# Predictions of a model fitted to DFT for known or invented materials (not calculations)

Q: What does ML-r²SCAN+rVV10 give for Al2F3GaSi (C2/m, No. 12)?
A: The interband imaginary permittivity ε″ at 5 eV is 2.9.

Task: estimate the ML-r²SCAN result for the Sr-Al-Pd-Au compound Sr4Al7Pd6Au2 (P21/c, No. 14).
Answer: interband imaginary permittivity ε″ at 5 eV 4.8

Q: What does ML-r²SCAN give for RhBi4Te (rhodium bismuth telluride) (C2/c, No. 15)?
A: The interband imaginary permittivity ε″ at 5 eV is 6.5.

Q: What does ML-r²SCAN give for Pt2Pd2Ga (R-3m)?
A: The interband imaginary permittivity ε″ at 5 eV is 5.7.

Q: What does ML-r²SCAN give for the Ru-Cr-Ga compound Ru2CrGa (Fm-3m, No. 225)?
A: The interband imaginary permittivity ε″ at 5 eV is 9.

Q: What does ML-r²SCAN give for In9La4Ni12Sn3Y2 (R3m, No. 160)?
A: The interband imaginary permittivity ε″ at 5 eV is 8.3.

Task: estimate the ML-r²SCAN result for Zn2RhP2 (zinc rhodium phosphide) (P4/mbm, No. 127).
Answer: interband imaginary permittivity ε″ at 5 eV 11

Q: What does ML-r²SCAN give for the Sr-Ag-Ni compound Sr2Ag3Ni (Cm, No. 8)?
A: The interband imaginary permittivity ε″ at 5 eV is 2.9.